Calculated results with some random noise added

approximate HSE06 predicts that the 1NN complex of Cl at a site normally held by Te with P substituting for Te in zinc-blende ZnTe has a binding energy for E_F pinned at mid-gap of -0.05 eV.
approximate HSE06 gives the Y_Al-H_i complex in alpha-Al2O3 a binding energy (positive if they attract) (Y_Al(0) + H_i(+1) → Y_Al–H_i(+1)) of -0.11 eV.
approximate HSE06 predicts that a complex of As substituting for N and Cd at a Ga site in wurtzite GaN (remark: As_N–Cd_Ga can rearrange into a lower defect) has a binding energy (positive if they attract) (As_N(0) + Cd_Ga(0) → As_N–Cd_Ga(0)) of 0.95 eV.
approximate HSE06 gives a complex of the Si-on-Hf substitution and one Ca atom in place of a host Hf atom at nearest-neighbour separation in baddeleyite-type HfO2 a pair binding energy (Ca_Hf(-2) + Si_Hf(0) → Ca_Hf–Si_Hf(-2)) of 0.47 eV.
approximate HSE06 predicts that the Ga_Si-V_C pair in 4H-SiC has an energy gain upon Ga_Si(-1) + v_C(0) → Ga_Si–v_C(-1) of 0.34 eV.
approximate HSE06 predicts that germanium at an yttrium site next to an yttrium vacancy in cubic Y2O3 (remark: Ge_Y–v_Y(-4) may not be converged; some electrons of Ge_Y(-3) may be the host's own) has a Fermi-level-dependent binding energy at the conduction band's bottom of -1.55 eV.
approximate HSE06 predicts that Hf on Zr's site next to Y on Zr's site in monoclinic ZrO2 has an energy lowering upon pairing, Hf_Zr(0) + Y_Zr(-1) → Hf_Zr–Y_Zr(-1) of 0.16 eV.
approximate HSE06 gives Cu at an interstitial site and C on the O sublattice on neighbouring sites in α-quartz SiO2 a binding energy (positive if they attract) (between neutral defects) of 3.76 eV.
approximate HSE06 gives N on O's site next to interstitial H in β-Ga2O3 an energy lowering upon pairing, N_O(+1) + H_i(+1) → N_O–H_i(+2) of 0.15 eV.
approximate HSE06 predicts that the Ge-on-Al substitution with the B-on-Al substitution as its nearest neighbour in wurtzite AlN has a binding energy, neutral complex from neutral partners of 0.19 eV.
approximate HSE06 predicts that the Si_C-Sn_C pair in diamond has a binding energy (positive if they attract) (Si_C(0) + Sn_C(0) + h⁺ → Si_C–Sn_C(+1)) of -2.03 eV.
approximate HSE06 gives Al on the Ge sublattice as a nearest neighbour of Al substituting for Ge in diamond-cubic Ge (Fd-3m) (remark: Al_Ge–Al_Ge(0) may not be converged) a binding energy (positive if they attract) (between neutral defects) of 0.19 eV.